# Output of a DFT surrogate for known or invented materials

* Hg2SnInSeO4 (space group I-4, no. 82): ML-DFT (r2SCAN) bulk modulus 52 GPa
* CdSe(10-10) contacted by Zr3Au: ML-r2SCAN with HSE06 band edges (remark: this method failed a lab check) Schottky barrier to the conduction band -0.28 eV